Surrogate-model predictions

[surrogate HSE06] zircon-type HfSiO4, complex of In replacing a Si atom and the Si vacancy: defect-pair binding energy for In_Si(0) + v_Si(0) → In_Si–v_Si(0) = 1.27 eV
[ML-HSE06] germanium, Zn at a site normally held by Ge directly beside the O interstitial: binding energy with the Fermi level at the valence band's top = 0.21 eV
[ML-predicted HSE06] cubic Y2O3, interstitial Cu directly beside a single Ti atom replacing Y: neutral-state association energy = 1.07 eV
[estimated HSE06] sinoite (Si2N2O), Ag_Si-Na_i complex: binding energy (positive if they attract) (Ag_Si(0) + Na_i(+1) → Ag_Si–Na_i(+1)) = 0.74 eV
[ML-HSE06] rutile GeO2, Nb on Ge's site next to interstitial Li: binding energy for E_F pinned at the valence band's top = -0.27 eV
[ML-predicted HSE06] diamond cubic Si in Fd-3m, nearest-neighbor pair of an extra, interstitial Fe atom and S substituting for Si (remark: shallow levels aren't counted): transition level below conduction band (+1/0) = 0.46 eV
[ML-HSE06] HfZrO4 in Pc, Na_Hf-P_O complex, an ordered alloy: binding energy of the complex formed via Na_Hf(-3) + P_O(-1) → Na_Hf–P_O(-4) = -0.43 eV
[surrogate HSE06] cuprite Cu2O, Re at a Cu site next to a Fe_i interstitial: binding energy of the neutral pair = 0.28 eV